Estimated by a model fitted to DFT

At the ML-estimated r²SCAN level, migration of the antimony interstitial in rhombohedral YOF (charge state +1) shows a migration barrier of 1.5 eV.
According to ML-predicted HSE06, a nearest-neighbor S_Si–Li_i pair in Si-I has a binding energy Eb (S_Si^× + Li_i^• → (S_Si-Li_i)^•, energy released on pairing) of 0.69 eV.
According to ML-predicted HSE06, a nearest-neighbor Na_Hf–Cu_i pair in monoclinic HfO2 (space group P2_1/c) has a binding energy Eb (Na_Hf′′′ + Cu_i^•• → (Na_Hf-Cu_i)′, energy released on pairing) of 2.31 eV.
According to ML-estimated HSE06, a nearest-neighbor V_O–Mn_i pair in A-type La2O3 has a binding energy Eb (V_O^•• + Mn_i^••••• → (V_O-Mn_i)^•••••••, energy released on pairing) of -0.86 eV.
At the ML-predicted HSE06 level, a nearest-neighbor S_O–F_i pair in quartz (SiO2) (space group P3_221) shows a binding energy Eb (n-type limit, EF = Ec, energy released on pairing) of 0.57 eV.
According to ML-estimated HSE06, As on O's site next to Si on Al's site in rhombohedral LaAlO3 (space group R-3c) has a binding energy Eb (As_O^• + Si_Al^• → (As_O-Si_Al)^••, energy released on pairing) of 0.25 eV.
According to ML-HSE06, C on O's site next to interstitial Cl in θ-Al2O3 (space group C2/m) has a binding energy Eb (C_O^•••• + Cl_i^• → (C_O-Cl_i)^•••••, energy released on pairing) of 0.18 eV.
At the surrogate HSE06 level, N on P's site next to interstitial Fe in zinc-blende InP (space group F-43m) shows a binding energy Eb (N_P^× + Fe_i^•• → (N_P-Fe_i)^••, energy released on pairing) of 0.25 eV.
According to ML-estimated HSE06, a nearest-neighbor O_Sn–P_O pair in tetragonal rutile SnO2 (remark: shallow levels aren't counted) has a charge-state transition level (+1/0) referenced to the VBM of 2.8 eV.
According to ML-predicted HSE06, a nearest-neighbor Ga_Zr–Zr_i pair in monoclinic ZrO2 has a binding energy Eb (Ga_Zr′ + Zr_i^••• → (Ga_Zr-Zr_i)^••, energy released on pairing) of 1.62 eV.
At the ML-estimated HSE06 level, a nearest-neighbor C_O–Lu_Zr pair in zircon (ZrSiO4) (remark: shallow levels aren't counted) shows a charge-state transition level (−2/−3) under the CBM of 2.15 eV.
According to ML-HSE06, a nearest-neighbor Mg_W–Na_W pair in 2H-WSe2 has a binding energy Eb (Mg_W^× + Na_W^• → (Mg_W-Na_W)^•, energy released on pairing) of 1.85 eV.
According to surrogate HSE06, a nearest-neighbor Ag_Si–Ga_Si pair in beta-Si3N4 (space group P6_3/m) (remark: shallow levels aren't counted) has a charge-state transition level (−2/−3) under the CBM of 3.12 eV.
At the surrogate HSE06 level, migration of the titanium interstitial in 3C-SiC (charge state +3) shows a migration barrier of 2.89 eV.
According to surrogate HSE06, a nearest-neighbor N_O–W_Zr pair in ordered Hf0.5Zr0.5O2 (space group Pc) (ordered alloy structure) has a binding energy Eb (N_O′ + W_Zr′′′′ → (N_O-W_Zr)′′′′′, energy released on pairing) of -0.44 eV.
At the surrogate HSE06 level, a nearest-neighbor Be_C–Cu_C pair in C (space group Fd-3m) shows a binding energy Eb (Be_C′′ + Cu_C′ → (Be_C-Cu_C)′′′, energy released on pairing) of 0.17 eV.
According to estimated HSE06, a nearest-neighbor Ba_Sc–Y_Sc pair in cubic Sc2O3 (space group Ia-3) (remark: shallow levels aren't counted) has a charge-state transition level (+1/0) referenced to the VBM of 0.88 eV.
According to surrogate HSE06, a nearest-neighbor As_N–Cl_i pair in hexagonal GaN has a binding energy Eb (As_N^× + Cl_i^• → (As_N-Cl_i)^•, energy released on pairing) of 0.29 eV.
At the surrogate HSE06 level, a nearest-neighbor V_S–Cr_i pair in 2H-WS2 (remark: shallow levels aren't counted) shows a charge-state transition level (+1/0) referenced to the VBM of 0.73 eV.
At the surrogate r²SCAN level, migration of the chlorine interstitial in bixbyite Y2O3 (charge state -1) shows a migration barrier of 1.66 eV.
According to ML-HSE06, a nearest-neighbor Mg_Ti–Cr_i pair in anatase TiO2 (space group I4_1/amd) (remark: shallow levels aren't counted) has a charge-state transition level (0/−1) referenced to the VBM of 2.98 eV.
According to ML-estimated HSE06, W on Ga's site next to interstitial C in zinc-blende GaAs (space group F-43m) has a binding energy Eb (W_Ga^• + C_i^× → (W_Ga-C_i)^•, energy released on pairing) of 1.01 eV.
At the ML-predicted HSE06 level, a nearest-neighbor Cd_In–Sr_In pair in bixbyite In2O3 (space group Ia-3) (remark: shallow levels aren't counted) shows a charge-state transition level (−1/−2) referenced to the VBM of 1.39 eV.
At the ML-estimated HSE06 level, migration of the helium interstitial in zinc-blende CdTe (charge state 0) shows a migration barrier of 0.5 eV.